Machine-learning estimates, not calculations

ferroelectric orthorhombic HfO2, copper on the hafnium site next to interstitial nitrogen by estimated HSE06 (remark: shallow levels aren't counted) → 0/-1 transition level relative to the CBM (downward) 3.62 eV
θ-Al2O3, arsenic in place of one oxygen atom next to the oxygen vacancy by surrogate HSE06 (remark: shallow levels aren't counted) → transition level below conduction band (+3/+2) 5.33 eV